Read every value below as a machine-learned estimate of what the stated method would give, not as a calculation or measurement. Some random noise has been added.

The surrogate r2SCAN functional places the best-site segregation energy for the Se_Si substitutional defect placed at the amorphous Al0.6Nd0.4O1.5-on-Si(001) interface (remark: an idealized interface; a learned potential made the glass) at -0.85 eV.
For the pair binding strength (energy by which the neutral pair lies below its separate neutral constituents) of a substitutional La atom and an extra Cl atom between lattice sites in adjacent positions in the Si lattice, surrogate HSE06 yields 2.2 eV.
The value we adopt for the surrogate r2SCAN dopant segregation energy (positive if the dopant prefers the semiconductor interior to every interface site) of an interstitial Sc atom placed at the Lu-on-Si(111) interface (remark: an idealized interface) is about -3.1 eV.
Evaluating the relaxed separation work for the Bi(0001)/anti-CdI2-type Ta2C(01-12) junction incorporating N at a dose of 4.4e14 cm^-2 (remark: not checked against measurements) with surrogate r2SCAN gives 0.9 J/m2.
Our surrogate r2SCAN estimate of the segregation energy for C on the Si sublattice located at the Si(001)/ScPd3 (relaxed from COD 1523568) boundary (remark: an idealized interface) is -0.43 eV.
With surrogate HSE06, the pair binding energy (energy of the isolated neutral defects minus that of the neutral pair) for a pair of adjacent defects in SiGe (F-43m) comprising an interstitial H atom and Zr occupying one Ge site is 1.50 eV.
With surrogate HSE06, the neutral-state binding energy for one P atom in place of a host Ge atom directly beside substitutional Sr on the Ge site in SiGe, ordered as zinc blende (the real alloy is random) is 1.3 eV.
Turning to a single S interstitial paired with the Ni interstitial at nearest-neighbour distance in SiGe, the surrogate HSE06 neutral binding energy (referenced to the two isolated neutral defects, positive if pairing is favoured) amounts to 1.2 eV.
The surrogate HSE06 prediction for the defect binding energy (pair and separate parts all uncharged, positive means bound) of an extra F atom between lattice sites adjacent to Pt occupying one Si site in Si (Fd-3m) is about 1.5 eV.
In surrogate r2SCAN, the minimum segregation energy (interface minus semiconductor interior, at the most favourable site) associated with the Pt3Sn/Si(001) heterointerface hosting interstitial Ni (remark: an idealized interface) is about -1.8 eV.
Q: What is the surrogate r2SCAN segregation energy per atom (most stable interface position minus a position inside the semiconductor) for an interface between amorphous TiO2 and Ge(001) containing N on a host lattice site (remark: an idealized interface; a learned potential made the glass)? A: about -1.2 eV.
